# Approximate values from a learned model (not simulated directly)

We ran ML-r2SCAN on the (011) surface of Re2CoOs (space group Cmcm) and found that its surface energy γ is 3.40 J m-2. When amorphous Zn₀.₆₂Si₀.₂In₀.₁₈Ox is calculated with ML-r²SCAN with HSE06's shift (remark: a learned potential made the glass; this method failed a lab check), the predicted Tauc bandgap E_g is 2.77 eV.